Estimates for ideal, clean interfaces

| formula | theory | remark | W$_{sep}$ [J/m²] |
|---|---|---|---|
| P63/mmc Zn(0001) on R-3m RbLuSe2(10-14) | ML-estimated r2SCAN+rVV10 | this method failed a lab check: work of separation | 0.49 |
| scandium(0001) bonded to Mo-terminated strontium molybdate(IV) (001) | ML-estimated r2SCAN+rVV10 | this method has passed no lab check, and failed one on pairs that react | 3.42 |
| hexagonal SrAg$_{5}$(0001)/rhombohedral chromium(III) chloride (0001) interface | ML-estimated r2SCAN+rVV10 | this method failed a lab check: work of separation | 0.39 |
| P63/mmc Co(0001) on P-6m2 MoP(10-11) | ML-estimated r2SCAN+rVV10 | - | 4.07 |
| tetragonal niobium arsenide (001)/cubic YMg(100) interface | ML-estimated r2SCAN+rVV10 | - | 3.18 |
| cubic FeCo(110)/orthorhombic V$_{3}$B$_{4}$(110) interface | ML-estimated r2SCAN+rVV10 | - | 4.52 |
| tetragonal niobium arsenide (103)/tetragonal V$_{3}$B$_{2}$(100) interface | ML-estimated r2SCAN+rVV10 | - | 3.6 |
| orthorhombic thallium iodide (001)/monoclinic XeF$_{3}$(11$\bar{1}$) interface | ML-estimated r2SCAN+rVV10 | - | 0.27 |
| titanium disilicide (001) [Fddd]/cubic cesium bromide (110) interface | ML-estimated r2SCAN+rVV10 | this method failed a lab check: work of separation | 0.54 |
| F-43m GaAs(110) on Pnnm OsSb2(110) | ML-estimated r2SCAN+rVV10 | - | 0.68 |
| hexagonal niobium nitride (10$\bar{1}$2)/tetragonal manganese dioxide (100) interface | ML-estimated r2SCAN+rVV10 | this method failed a lab check: work of separation | 3.89 |
| cubic yttrium hexaboride (110)/rhombohedral molybdenum disulfide (0001) interface | ML-estimated r2SCAN+rVV10 | this method failed a lab check: work of separation | 1.07 |
| cubic tetrairon nitride (100)/cubic potassium magnesium fluoride (100) interface | ML-estimated r2SCAN+rVV10 | this method failed a lab check: work of separation | 1.1 |
| fcc nickel(111)/tetragonal trinickel phosphide (101) interface | ML-estimated r2SCAN+rVV10 | - | 3.8 |
| P63/mmc TaS2(0001) on Pnma Co2Si(001) | ML-estimated r2SCAN+rVV10 | - | 1.53 |
| Pm-3n V3Ge(110) on C2/m TiO(20-1) | ML-estimated r2SCAN+rVV10 | - | 3.37 |
| tetragonal yttrium disilicide (103)/B2 TbMg(110) interface | ML-estimated r2SCAN+rVV10 | - | 1.93 |
| orthorhombic ZrPtGe(001)/cubic carbon(111) interface | ML-estimated r2SCAN+rVV10 | this method failed a lab check: work of separation | 4.1 |
| delafossite cuprous chromite (1$\bar{1}$02)/zinc-blende aluminum antimonide (100) interface | ML-estimated r2SCAN+rVV10 | - | 1.31 |
| hexagonal strontium(0001)/cubic hafnium oxide (111) interface | ML-estimated r2SCAN+rVV10 | this method failed a lab check: work of separation | 0.96 |
| cubic iron(110)/bcc niobium(110) interface | ML-estimated r2SCAN+rVV10 | - | 5.04 |
| tetragonal PdHg(110)/cubic sodium chloride (100) interface | ML-estimated r2SCAN+rVV10 | this method failed a lab check: work of separation | 0.3 |
| tantalum(110) bonded to pentatungsten trisilicide (101) | ML-estimated r2SCAN+rVV10 | this method has passed no lab check, and failed one on pairs that react | 4.75 |
| orthorhombic Pd$_{3}$B(110)/cubic indium antimonide (100) interface | ML-estimated r2SCAN+rVV10 | this method failed a lab check: work of separation | 2.04 |
| Fm-3m HoTe(100) on P63/mmc MgMoN2(10-12) | ML-estimated r2SCAN+rVV10 | this method failed a lab check: work of separation | 1.5 |
| tetragonal Hf$_{3}$Ge(100)/tetragonal strontium molybdate (001) interface | ML-estimated r2SCAN+rVV10 | this method failed a lab check: work of separation | 2.09 |
| Fm-3m ScSb(100) on P6/mmm YSi2(10-10) | ML-estimated r2SCAN+rVV10 | - | 1.06 |
| Cmcm Ca3VN3(010) on P63mc GaN(11-20) | ML-estimated r2SCAN+rVV10 | - | 1.58 |
| cubic rhodium silicide (110)/bcc niobium(110) interface | ML-estimated r2SCAN+rVV10 | - | 4.11 |
| lithium(110) bonded to B-terminated hafnium diboride (0001) | ML-estimated r2SCAN+rVV10 | this method has passed no lab check, and failed one on pairs that react | 4.31 |
| P21212 Pd7Se4(010) on Pnma IrGe(011) | ML-estimated r2SCAN+rVV10 | - | 2.29 |
| PbFCl-type barium hydride chloride (001)/cubic SnF$_{3}$(100) interface | ML-estimated r2SCAN+rVV10 | - | 0.41 |